A machine-learned model estimated all of the following values to approximate the stated functional; they are not calculations or measurements. Some random noise has been added.

If you need the minimum segregation energy (interface minus semiconductor interior, at the most favourable site) for an interstitial Zr atom at the interface of Ge(110) with an overlayer of W (remark: an idealized interface), estimated r2SCAN gives -3.0 eV.
Method: estimated r2SCAN; property: solute segregation energy (energy with the dopant at its preferred interface site less that with it in the semiconductor); structure: a single Mo interstitial at the junction of TiCu and Ge(001) (remark: an idealized interface); value: about -3.2 eV.
For a single B interstitial in the interfacial region of VPt2 (relaxed from COD 1538092)/Si(110) (remark: an idealized interface), the segregation energy (best interface site versus semiconductor bulk, negative values favour pile-up) at the estimated r2SCAN level of theory is -2.6 eV.
With the estimated r2SCAN functional, the bulk-to-interface transfer energy (dopant energy at the best interface site minus that in the semiconductor) for the Sb-on-Si substitution at the interface that SiGe3(001) forms with amorphous Hf0.7Ga0.3O1.85 (remark: an idealized interface; a learned potential made the glass) works out to -0.2 eV.
The entry for an interstitial Pd atom at the plane of contact between Mo3Ge and Si(001) (remark: an idealized interface) records the estimated r2SCAN segregation energy per dopant atom as -2.0 eV.
Note on the Li interstitial at the boundary between Ge(110) and a film of Er3Si5 (remark: an idealized interface): interface segregation energy (referenced to the dopant inside the semiconductor, negative if the best interface site attracts it) with estimated r2SCAN is -1.08 eV.
Here the segregation energy (final minus initial energy as the dopant leaves the semiconductor interior for the best interface site) for a single C interstitial at the plane of contact between amorphous Sc0.8Y0.2O1.5 and Si(001) (remark: an idealized interface; a learned potential made the glass) is given by estimated r2SCAN as about -1.48 eV.
